Estimated by a model fitted to DFT

## monoclinic ZrO2 [P21/c], nearest-neighbour pair of P occupying one O site and Ba occupying one Zr site
ML-estimated HSE06 results
pair binding energy for a Fermi level at mid-gap: 2.23 eV

## monoclinic HfO2, one Sn atom in place of a host Hf atom next to Fe at a site normally held by Hf
ML-predicted HSE06 results
binding energy (attraction positive) for Fe_Hf(+1) + Sn_Hf(+1) → Fe_Hf–Sn_Hf(+2): -0.08 eV

## diamond cubic Si, Mg_Si-W_Si pair
ML-predicted HSE06 results
association energy for Mg_Si(-1) + W_Si(+2) → Mg_Si–W_Si(+1): 1.96 eV

## wurtzite AlN [P63mc], one P atom in place of a host N atom immediately neighbouring the In_Al substitutional defect
surrogate HSE06 results
binding energy (positive if they attract) (In_Al(0) + P_N(+2) → In_Al–P_N(+2)): 0.27 eV

## β-Ga2O3, complex of an Y_Ga substitution and a H interstitial
surrogate HSE06 results
Fermi-level-dependent binding energy at the host's own trapped hole's level: 0.13 eV

## θ-Al2O3, Si_Al-Si_Al pair
surrogate HSE06 results
binding energy of the neutral pair: 1.06 eV

## h-BN [P63/mmc], nearest-neighbour configuration of the Nb-on-B substitution and Sb at a site normally held by B
surrogate HSE06 results
binding energy (positive if they attract) (Nb_B(+2) + Sb_B(+2) → Nb_B–Sb_B(+4)): -2.1 eV